Machine-learning estimates, not calculations

crystal, case, theory, remark, result
zinc-blende ZnS, first-neighbour pair formed by interstitial Fe and the C_Zn substitutional defect, ML-HSE06, shallow levels aren't counted, transition level below conduction band (-1/-2) 0.35 eV
"Hf0.5Zr0.5O2 in hafnia's polar orthorhombic form, with Hf and Zr in alternate (001) planes", Ga_Hf substitutional defect and Re occupying one Hf site on neighbouring sites, ML-HSE06, shallow levels aren't counted, ε(+2/+1) referenced to the valence band edge 2.6 eV
bixbyite In2O3, "interstitial Co atoms, q = +1", ML-estimated r2SCAN, -, migration barrier 1.06 eV
β-Si3N4, nitrogen vacancy paired with a beryllium interstitial, ML-predicted HSE06, shallow levels aren't counted, "-1/-2 level, VBM-referenced 4.83 eV"